Al3InPdAu2 (space group Amm2, orthorhombic) by ML-DFT (r2SCAN) -> predicted electronic band gap 0.00 eV
film of Au3Ge on SiO2 by ML-DFT (r2SCAN) (remark: a learned potential made the glass) -> unrelaxed interfacial separation energy per unit area 0.12 J m⁻²
amorphous Ge25As31Se44 by ML-r2SCAN+rVV10 (remark: a learned potential made the glass) -> density ρ 4.50 g/cm^3
CoNi3 (space group Pbcn, orthorhombic) by ML-DFT (r2SCAN) -> plasma frequency ω_p 6.43 eV
junction between In0.1875Al0.25Ga0.5625As and GaAs on a (110) GaP substrate by ML-HSE06 with spin–orbit coupling (remark: this method failed a lab check) -> electron barrier from In0.1875Al0.25Ga0.5625As into GaAs 0.17 eV
amorphous SiO2/HfO2 with a mixed-oxide dipole layer (75% V, 25% La) by ML-DFT (r2SCAN) (remark: a learned potential made the glass; this method failed a lab check; the HfO2 is largely crystalline) -> shift in threshold voltage -0.323 V
Ti2Ir2BiAs (space group Pm), Ge on As's site by ML-hybrid DFT (HSE06) (remark: further charges may be stable) -> acceptor ionization energy (0/1-) 0.02 eV
BaRaMnTe3 (space group Pnma, orthorhombic) by ML-hybrid DFT (HSE06) -> predicted electronic band gap 2.19 eV
bilayer InTe by ML-r2SCAN+rVV10 (remark: this method failed a lab check) -> reversible work of separation per unit interface area 0.229 J m⁻²
Zr(10-11)/CdGeAs2(101) by ML-r2SCAN+rVV10 (remark: this method failed a lab check) -> work of separation (WoS) 2.91 J m⁻²
HfTe2(0001)/CuNbO3(021) interface by ML-r2SCAN+rVV10 with HSE06 band edges (remark: this method failed a lab check) -> n-type Schottky barrier height 0.67 eV
Cs2Rb2P2O7 (space group C2/m, monoclinic) by ML-hybrid DFT (HSE06) -> E_f -2.32 eV/atom
Ca in Al at 450 K by ML-DFT (r2SCAN) -> segregation free energy at grain boundaries (ΔF_seg) -1.12 eV
CuGaO3 (space group Pnma) by ML-DFT (r2SCAN) -> modulus of rigidity 81 GPa
crystalline Hf3W on amorphous ZrO2 by ML-DFT (r2SCAN) (remark: a learned potential made the glass; this method failed a lab check) -> effective work function 3.58 eV
ScCl3 (scandium chloride) (space group R-3, rhombohedral) by ML-r2SCAN+rVV10 -> electron band mass 5.1 m_0